Estimates, from a fitted model

# ML-estimated formation enthalpy per atom [eV/at.]; ML-estimated thermal conductivity [W m⁻¹ K⁻¹]; ML-estimated Debye temperature [kelvin]; ML-estimated highest zone-centre phonon frequency [cm⁻¹]
Yb2Ce2VHg3O10 -2.64, 1.8, 280, 719
C2/m Ca2Mg3F10 -4.02, 5.4, 510, 527
P63/mmc WRu2 -0.04, 31, 420, 241
CuNi2S2O9 -1.41, 3.4, 460, 1238
SSe3 -0.01, 1.4, 150, 344
Cr3Y 0.06, 7.3, 380, 293
Hg3Sn0.3Pb0.7 -0.01, 13, 79, 104
TlBrO3 -0.34, 1.1, 180, 742